# Learned estimates of DFT results for materials that may not exist

When monoclinic ZnWO4(110) with a hexagonal Sc5Si3(10-11) overlayer is calculated with ML-r²SCAN+rVV10 (remark: this method failed a lab check), the work of separation W_sep is 2.9 J/m².
When amorphous (CaO)0.837(Nb2O5)0.163 is calculated with ML-r²SCAN+rVV10 (remark: a learned potential made the glass), the elastic modulus is 74 GPa.
When the (101) surface of AsOBrH2 (Pnma) is calculated with ML-r²SCAN+rVV10, the ionisation energy is 6.4 eV.
We ran ML-HSE06+SOC on the In0.5625Al0.4375As0.4375P0.5625–AlxGa1−xAs (x = 0.0625) heterointerface (substrate: GaAs0.375P0.625(001)) (remark: this method failed a lab check) and found that its valence band offset ΔE_v (positive if lower in Al0.0625Ga0.9375As) is -0.3 eV.